Estimates for ideal, clean interfaces

{"formula": "YB12(111) (Fm-3m)/CdTe(100) (F-43m)", "xc": "ML-predicted r2SCAN+rVV10", "remark": "this method failed a lab check: work of separation", "separation work [J m-2]": 1.4}